Task: estimate the ML-r2SCAN result for SnCrTiS₄ (Imma).
Answer: largest magnetic moment from the spin density integrated over an atomic sphere 2.75 μ_B

Task: estimate the ML-r2SCAN+rVV10 result for Eu₅Si₂As₂ (Cmce).
Answer: largest magnetic moment from the spin density integrated over an atomic sphere 6.82 μ_B

Task: estimate the ML-r2SCAN result for IrZnS₂ (R3m).
Answer: largest magnetic moment from the spin density integrated over an atomic sphere 0.37 μ_B

Q: What does ML-r2SCAN+U give for Sr₂CrTaO₆ (I4/m)?
A: The largest magnetic moment from the spin density integrated over an atomic sphere is 2.35 μ_B.